{"formula": "RuNb2O7F", "sg": "Cmmm", "xc": "ML-r²SCAN and HSE06", "strongest infrared line [cm-1]": 266}
{"formula": "Mn2O8Pt3", "sg": "C2/m", "xc": "ML-r²SCAN+U and HSE06", "strongest infrared line [cm-1]": 539}
{"formula": "B3Be3F4KO9Sr3", "sg": "R3m", "xc": "ML-r²SCAN", "strongest infrared line [cm-1]": 1260}
{"formula": "GeSn3Te4", "sg": "I-43m", "xc": "ML-r²SCAN+rVV10 and r²SCAN", "strongest infrared line [cm-1]": 46.3}
{"formula": "RuS3Si", "sg": "R-3", "xc": "ML-r²SCAN+rVV10 and PBEsol+U", "strongest infrared line [cm-1]": 490}
{"formula": "Li5CuO2S", "sg": "P4/mmm", "xc": "ML-r²SCAN", "strongest infrared line [cm-1]": 524}
{"formula": "PbHgF6", "sg": "R-3", "xc": "ML-r²SCAN+U and HSE06", "strongest infrared line [cm-1]": 471}
{"formula": "Mg2Si(Cr2O7)2", "sg": "C2/c", "xc": "ML-r²SCAN+U and HSE06", "strongest infrared line [cm-1]": 791}
{"formula": "K2MgSnS4", "sg": "C2/m", "xc": "ML-r²SCAN", "strongest infrared line [cm-1]": 228}
{"formula": "I3InO17Tb2V2", "sg": "P21", "xc": "ML-r²SCAN", "strongest infrared line [cm-1]": 725}
{"formula": "P2O5", "sg": "P41212", "xc": "ML-r²SCAN", "strongest infrared line [cm-1]": 971}
{"formula": "AsNdOZn", "sg": "R-3m", "xc": "ML-r²SCAN and HSE06", "strongest infrared line [cm-1]": 342}
{"formula": "AgLa3S7Si", "sg": "Fmm2", "xc": "ML-r²SCAN", "strongest infrared line [cm-1]": 386}
{"formula": "As2BiO8Y", "sg": "C2/c", "xc": "ML-r²SCAN", "strongest infrared line [cm-1]": 772}
{"formula": "LiO9Y3Zr2", "sg": "P21/m", "xc": "ML-r²SCAN", "strongest infrared line [cm-1]": 301}
{"formula": "B5NO2S4", "sg": "C2/m", "xc": "ML-r²SCAN", "strongest infrared line [cm-1]": 1279}